Approximate values from a learned model for real and hypothetical materials (not calculations):

| Crystal | Symmetry | Method | Remark | Result |
|---|---|---|---|---|
| (SiO<sub>2</sub>)<sub>0.816</sub>(La<sub>2</sub>O<sub>3</sub>)<sub>0.121</sub>(B<sub>2</sub>O<sub>3</sub>)<sub>0.029</sub>(MgO)<sub>0.034</sub> glass | - | ML-DFT-r2SCAN | a learned potential made the glass | DC dielectric constant 7.6 |
| BaHo<sub>2</sub>ZnO<sub>5</sub> | No. 4 | ML-DFT-r2SCAN | - | r2SCAN-BTE orientationally averaged lattice thermal conductivity at room temperature in the isotopically pure limit 2.71 W/m·K |
| HfOsGe | No. 189 | ML-DFT-r2SCAN | - | Drude plasma energy ħΩ_p 3.87 eV |
| glassy Ni<sub>74</sub>Mo<sub>7</sub>W<sub>4</sub>B<sub>15</sub> | - | ML-DFT-r2SCAN | a learned potential made the glass | density (d) 9.43 g/cm3 |